Surrogate-model predictions

Q: What does ML-estimated r2SCAN+rVV10 give for P63/mmc Sr(0001) on Fm-3m K2Se(111) (remark: this method failed a lab check: work of separation)?
A: The work per unit area to separate the interface into two free surfaces is 0.24 J/m^2.

Task: estimate the ML-estimated r2SCAN+rVV10 result for Cmcm YGe(010) on I-42d CdSnP2(110) (remark: this method failed a lab check: work of separation).
Answer: work per unit area to separate the interface into two free surfaces 1.72 J/m^2

Q: What does ML-estimated r2SCAN+rVV10 give for TiAl(101) bonded to InTaO₄(1̄11) (remark: this method failed a lab check: a work of adhesion's change between two substrates)?
A: The reversible work per unit area to separate the interface into two free surfaces is 2.18 J/m^2.

Task: estimate the ML-estimated r2SCAN+rVV10 result for a film of hexagonal Nb₂GaC(0001) on cubic Li₂S(111) (remark: this method failed a lab check: work of separation).
Answer: work per unit area to separate the interface into two free surfaces 1.1 J/m^2

Task: estimate the ML-estimated r2SCAN+rVV10 result for I4/mmm TaNi2(001) on Pnma SrNbO3(101).
Answer: work per unit area to separate the interface into two free surfaces 2.48 J/m^2

Task: estimate the ML-estimated r2SCAN+rVV10 result for a film of η′-Cu₆Sn₅(110) on tetragonal Sn(100).
Answer: work per unit area to separate the interface into two free surfaces 1.37 J/m^2

Q: What does ML-estimated r2SCAN+rVV10 give for a film of cubic LaRh₂(110) on rhombohedral LaAlO₃(112̄0) (remark: this method failed a lab check: work of separation)?
A: The work per unit area to separate the interface into two free surfaces is 1.77 J/m^2.

Task: estimate the ML-estimated r2SCAN+rVV10 result for a film of orthorhombic BiVO₄(010) on rhombohedral AlF₃(011̄2).
Answer: work per unit area to separate the interface into two free surfaces 1.22 J/m^2

Task: estimate the ML-estimated r2SCAN+rVV10 result for Rh(001) on TaC(110) (rock salt structure) (remark: this method has passed no lab check, and failed one on pairs that react).
Answer: reversible work per unit area to separate the interface into two free surfaces 5.45 J/m^2

Task: estimate the ML-estimated r2SCAN+rVV10 result for a film of CsCl-type SmRh(100) on cubic ZrB₁₂(100).
Answer: work per unit area to separate the interface into two free surfaces 4.29 J/m^2

Task: estimate the ML-estimated r2SCAN+rVV10 result for a film of orthorhombic Cu₃Sn(100) on rhombohedral GaF₃(011̄2) (remark: this method failed a lab check: work of separation).
Answer: work per unit area to separate the interface into two free surfaces 0.46 J/m^2

Task: estimate the ML-estimated r2SCAN+rVV10 result for R-3m NaScO2(10-11) on P4mm PbTiO3(100).
Answer: work per unit area to separate the interface into two free surfaces 1.32 J/m^2

Task: estimate the ML-estimated r2SCAN+rVV10 result for a film of bcc W(111) on cubic HfW₂(100).
Answer: work per unit area to separate the interface into two free surfaces 5.77 J/m^2

Q: What does ML-estimated r2SCAN+rVV10 give for a film of A15 Cr₃Si(110) on bcc Nb(110)?
A: The work per unit area to separate the interface into two free surfaces is 5.35 J/m^2.

Task: estimate the ML-estimated r2SCAN+rVV10 result for a film of hexagonal MoS₂(0001) on InSe(0001) [P6̄m2].
Answer: work per unit area to separate the interface into two free surfaces 0.27 J/m^2

Task: estimate the ML-estimated r2SCAN+rVV10 result for R-3c CaCO3(0001) on P3121 GaAsO4(0001).
Answer: work per unit area to separate the interface into two free surfaces 1.49 J/m^2